Machine-learning estimates, not calculations

[ML-r2SCAN+rVV10] Im-3 IrAs3(110) on Pnma SrZrO3(001): work of separation = 1.19 J/m²
[ML-r2SCAN+rVV10] hexagonal WN(10-10) grown on trigonal AgScSe2(10-10) (remark: this method failed a lab check: work of separation): work of separation = 0.43 J/m²
[ML-r2SCAN+rVV10] Im-3m Mo(100) on I4/mcm W5Si3(110): work of separation = 4.93 J/m²
[ML-r2SCAN+rVV10] A15 W(110) grown on cubic TiNiSn(110) (remark: this method failed a lab check: work of separation): work of separation = 4.11 J/m²